Approximate values from a learned model for real and hypothetical materials:

formula	space group	theory	ħω_p [eV]
LiSc3S4	R-3m, rhombohedral	ML-r2SCAN+rVV10	3.53
Y2RhAg3B4	P-4m2	ML-r2SCAN	4.14
AcTi4Mn2N7	P1, triclinic	ML-r2SCAN	1.47
Re3Cu2	P4/mbm, tetragonal	ML-r2SCAN	4.38
AlCuPdPt	P213	ML-r2SCAN	4.12
CaAl3Ga4Pt3Au4	P1, triclinic	ML-r2SCAN	4.52
Fe6Te5Ir	Immm, orthorhombic	ML-r2SCAN	1.65
Pd2Pt4Au	C2/m, monoclinic	ML-r2SCAN	4.69
SrAg7Al5	Imm2, orthorhombic	ML-r2SCAN	4.38
Sc2Ni5Sn4Mo2Ir5	C2/m, monoclinic	ML-r2SCAN	2.22
Ca14Zn4Si7Ni5Pt7	P3m1, trigonal	ML-r2SCAN	2.83
La8GeSb3As2Se2	I4/m, tetragonal	ML-r2SCAN+rVV10	2.94
TbMn8SiSn5Pt2	Pmn21, orthorhombic	ML-r2SCAN	2.19
ZrMn3C	Pm-3m, cubic	ML-r2SCAN	2.79
Sc2Ni2Ge3	Cmcm	ML-r2SCAN	2.43
OsNi4Cu2	Cmmm, orthorhombic	ML-r2SCAN	4.74
Sr2RhAgN	P4/mmm, tetragonal	ML-r2SCAN	4.55
Co2GaAs	P21, monoclinic	ML-r2SCAN	1.35
Cd4S	P4/nmm, tetragonal	ML-r2SCAN	4.68
La3Pt2Pd2Ge4	R3m, rhombohedral	ML-r2SCAN	3.60
AgC5Se8	F-43m, cubic	ML-r2SCAN	1.57
Ti5AlCo8Cu2Pt	P-31m, trigonal	ML-r2SCAN	2.43
SrLa3Rh	P63/mmc, hexagonal	ML-r2SCAN	2.16
ZrNbMn	I4mm, tetragonal	ML-r2SCAN	4.36
VZn12Sn3	P4/mmm, tetragonal	ML-r2SCAN	4.71
BaIn4Au4	I4/m	ML-r2SCAN	4.19
NbCrGe	P-62m, hexagonal	ML-r2SCAN	2.09
MnFePt2	P4/mmm, tetragonal	ML-r2SCAN	4.12
Sc4Ga3Sn	Pmm2, orthorhombic	ML-r2SCAN	3.24
Ti8AgCu3	P4/mmm	ML-r2SCAN	3.15
Sr3Au4Ga2	C2/m, monoclinic	ML-r2SCAN	3.75
Hf4Sc6TiRh6Au	R3m, rhombohedral	ML-r2SCAN	3.04